Learned estimates of DFT results for real and hypothetical materials (not first-principles results).

| Formula | Theory | Remark | Schottky barrier to the conduction band [eV] |
|---|---|---|---|
| monolayer h-BN on NbN(100) | ML-r2SCAN+rVV10 with HSE06 band edges | this method failed a lab check | 1.30 |
| single-layer WSi2N4 supported on Rh(100) | ML-r2SCAN+rVV10 with HSE06 band edges | this method failed a lab check | 1.03 |
| single-layer GaSe supported on TaC(100) | ML-r2SCAN+rVV10 with HSE06 band edges | this method failed a lab check | 0.38 |
| single-layer BiOCl supported on Cu(110) | ML-r2SCAN+rVV10 with HSE06 band edges | this method failed a lab check | -0.43 |